# ML estimates (not first-principles results)

| compound | space group | case | method | remark | (0/+) charge transition level above the VBM [eV] |
|---|---|---|---|---|---|
| K₄ThMo₄O₁₆ | I4₁/a | Mo antisite on the K site (MoK) | ML-DD-RSH-CAM | further charges may be stable | 5.79 |
| inverse spinel Zn₂SnO₄ | P4₁22 | F dopant on an O site (FO) | ML-DFT-HSE06 | further charges may be stable | 3.29 |
| Ba₃Sn₂S₇ | P2₁/c | Ba antisite on the S site (BaS) | ML-r2SCAN+rVV10 with HSE06 band edges | further charges may be stable | 1.85 |
| Ba₂Mg(BO₃)₂ | R3̄m | Y dopant on a Ba site (YBa) | ML-DD-RSH-CAM | further charges may be stable | 6.08 |
| NaCaAt3 | R3c | Ca vacancy | ML-DD-RSH-CAM | further charges may be stable | 0.82 |
| Zn2OCl2 | I4/mmm | F on O's site | ML-DFT-HSE06 | further charges may be stable | 3.94 |
| BaTe₃ | P4̄2₁m | F dopant on a Te site (FTe) | ML-r2SCAN+rVV10 with HSE06 band edges | further charges may be stable | 0.49 |
| CaUO₄ | P2/c | N dopant on an O site (NO) | ML-DFT-HSE06 | further charges may be stable | 1.49 |